Values estimated by a neural network for possibly hypothetical materials (not simulated directly):

With ML-r2SCAN+rVV10, we obtain for Cu2MgSiS4(010) covered by Pt2Si(100) (remark: this method failed a lab check) a work of separation of 0.95 J/m².

With ML-r2SCAN+rVV10, we obtain for P6/mmm CoSn(10-10) on Pnma Ru2Si(001) (remark: this method failed a lab check) a work of separation of 3.58 J/m².

Calculations on CuGaS2(101) covered by GdVO4(100), coincidence cell 2 with ML-r2SCAN+rVV10 (remark: this method failed a lab check) yield a work of separation of 0.62 J/m².

Calculations on KO(111) covered by ZrTe3(10-1) with ML-r2SCAN+rVV10 (remark: this method failed a lab check) yield a work of separation of 0.33 J/m².

With ML-r2SCAN+rVV10, we obtain for Zr5Al3C(10-10) covered by TiO2(100) [P42/mnm] (remark: this method failed a lab check) a work of separation of 2.26 J/m².

With ML-r2SCAN+rVV10, we obtain for C2/m CuAl(11-2) on Pa-3 RuS2(100) (remark: this method failed a lab check) a work of separation of 1.89 J/m².

Calculations on La2Pd2O5(110) covered by YH2(111) with ML-r2SCAN+rVV10 (remark: this method failed a lab check) yield a work of separation of 1.89 J/m².

Calculations on BeF2(10-11) covered by SrHg(110) with ML-r2SCAN+rVV10 (remark: this method failed a lab check) yield a work of separation of 0.96 J/m².

With ML-r2SCAN+rVV10, we obtain for TiGe(100) [Fm-3m] covered by t-HfO2(001) (remark: this method failed a lab check) a work of separation of 1.32 J/m².

Calculations on YAlO3(100) covered by Sc2C(0001) with ML-r2SCAN+rVV10 (remark: this method failed a lab check) yield a work of separation of 1.98 J/m².

With ML-r2SCAN+rVV10, we obtain for HfS3(001) covered by SmRh(110) (remark: this method failed a lab check) a work of separation of 1.92 J/m².

With ML-r2SCAN+rVV10, we obtain for Pnma PtSi(011) on C2/c Ba2ZnO3(001), fit 2 (remark: this method failed a lab check) a work of separation of 1.76 J/m².